Estimated by a model fitted to DFT

{"formula": "Nb(100)/NdGa2(10-12)", "xc": "estimated r²SCAN+rVV10", "work of separation [J/m²]": 3.01}